Machine-learning estimates for possibly hypothetical materials (not first-principles results).

We ran ML-r²SCAN+rVV10 on C6H8HgN2O8W2 in P-1 and found that its average electron effective mass is 5 m_e. When AgYSrF6 in P-31c is calculated with ML-DFT (r2SCAN), the average electron effective mass is 0.6 m_e. We ran ML-HSE06 with spin-orbit coupling where it matters, over all directions on LaBiRuO5 in Pnma and found that its average electron effective mass is 3 m_e. We ran ML-r²SCAN+rVV10, without spin-orbit coupling, over all directions on Cd2SiAg2Te5S3 in Cm and found that its average electron effective mass is 0.3 m_e.